{"compound": "NaBaLaWO6", "space_group": "Pnnn, No. 48", "method": "ML-r2SCAN, quasi-harmonic to first order", "α_V/3 at 300 K (r2SCAN) [ppm/K]": 12.8}
{"compound": "SrZn2As2", "space_group": "P-3m1, No. 164", "method": "ML-r2SCAN, quasi-harmonic to first order", "α_V/3 at 300 K (r2SCAN) [ppm/K]": 14.0}
{"compound": "Li2TlPS4", "space_group": "P3m1, No. 156", "method": "ML-r2SCAN+rVV10", "orientation-averaged linear expansion coefficient α(300 K) [ppm/K]": 24.6}
{"compound": "ordered Mg0.875Cd0.125Se", "space_group": "P2_12_12_1, No. 19", "method": "ML-r2SCAN+rVV10", "orientation-averaged linear expansion coefficient α(300 K) [ppm/K]": 5.0}
{"compound": "TaTiAl", "space_group": "P6_3mc, No. 186", "method": "ML-r2SCAN meta-GGA", "orientation-averaged linear expansion coefficient α(300 K) [ppm/K]": 7.1}
{"compound": "Th10Ti3Sn8Pt17", "space_group": "P-42m, No. 111", "method": "ML-r2SCAN, quasi-harmonic to first order", "α_V/3 at 300 K (r2SCAN) [ppm/K]": 8.5}
{"compound": "KPrSnTe3", "space_group": "P3m1", "method": "ML-r2SCAN+rVV10", "orientation-averaged linear expansion coefficient α(300 K) [ppm/K]": 16.5}
{"compound": "C6H4N2O", "space_group": "P2_1/c, No. 14", "method": "ML-r2SCAN meta-GGA", "orientation-averaged linear expansion coefficient α(300 K) [ppm/K]": 20.5}